Compound  Functional  Electron barrier [eV]
Y(0001) on ThO2(110) (fluorite structure)  ML-r2SCAN+rVV10 with HSE06 band edges  1.54
KMgF3(110) (cubic perovskite structure)/Au(111) interface  ML-r2SCAN+rVV10 with HSE06 band edges  4.29
SiC(11−20) (4H structure)/Ru(0001) interface  ML-r2SCAN+rVV10 with HSE06 band edges  1.61
ZnWO4(010) (wolframite structure)/Tl(0001) interface  ML-r2SCAN+rVV10 with HSE06 band edges  0.40
Fe(110) on YAlO3(001) (orthorhombic perovskite structure)  ML-r2SCAN+rVV10 with HSE06 band edges  3.18
ZnF2(110) (rutile structure)/Co(0001) interface  ML-r2SCAN+rVV10 with HSE06 band edges  1.70
Sc2O3(110) (bixbyite structure)/Tl(0001) interface  ML-r2SCAN+rVV10 with HSE06 band edges  2.16
NiAl(110) on TiO2(110) (brookite structure)  ML-r2SCAN+rVV10 with HSE06 band edges  0.31